Estimates, from a fitted model

# ML-estimated band gap energy [eV]
sodium cadmium gallium chloride Na<sub>2</sub>CdGaCl<sub>7</sub> [Imma] | 4.81
EuSrGeSe<sub>4</sub> [P2<sub>1</sub>] | 2.02
AsCdGaGe2Se3 | 1.47
Cs3Sb1.71Bi0.29Cl9 [P321] | 2.84
As<sub>4</sub>Ba<sub>3</sub>S<sub>16</sub>Y<sub>2</sub> | 2.52
strontium indium arsenide Sr<sub>3</sub>In<sub>3</sub>As<sub>5</sub> | 0.59
SbCoTe | 0.26
Cu<sub>2</sub>In<sub>2</sub>GeS<sub>6</sub> | 1.85
lithium tin selenide Li<sub>6</sub>Sn<sub>2</sub>Se<sub>7</sub> | 2.19
Na<sub>0.95</sub>Li<sub>0.05</sub>Ti<sub>2</sub>BiO<sub>6</sub> | 3.33
Pb<sub>0.94</sub>Ge<sub>0.06</sub>S | 0.58
Al<sub>0.83</sub>B<sub>0.17</sub>N | 5.86
Cl6Pb4S | 3.13
AgInS0.6O1.4 | 1.79
KPr0.5La0.5Te2 | 2.24
PtSr<sub>2</sub>O<sub>2</sub>I<sub>2</sub> [I4/mmm] | 1.68
aluminum indium nitride Al<sub>0.3</sub>In<sub>0.7</sub>N | 2.01
V<sub>5</sub>Li<sub>3</sub>H<sub>24</sub>O<sub>26</sub> | 3.56
KSi<sub>2</sub>N<sub>3</sub> [Cmc2<sub>1</sub>] | 5.38
AlSe<sub>0.2</sub>O<sub>0.8</sub> | 2.90
Zn<sub>3</sub>N<sub>1.95</sub>P<sub>0.05</sub> | 1.27
Fe2Cu0.95Ni0.05O4 | 1.70
Re<sub>2</sub>K<sub>4</sub>Br<sub>10</sub>O | 1.51
Rb3Al4In6P11 | 1.71
Rh0.36C0.58Se1.98I0.02 | 1.43
GdRb<sub>3</sub>As<sub>2</sub>O<sub>8</sub> [C2/c] | 5.03
Bi<sub>2</sub>Se<sub>13</sub>Te<sub>2</sub>Zn<sub>12</sub> | 1.44
Rb2Mn3(B4O7)4 | 5.07
copper titanium tin sulfide CuTi<sub>1.5</sub>Sn<sub>0.5</sub>S<sub>4</sub> | 0.37
In<sub>2</sub>DyK<sub>6</sub>SbP<sub>4</sub> | 1.19
InO0.97Al0.03 | 1.82
ordered CsTe<sub>0.5</sub>S<sub>1.5</sub> | 2.40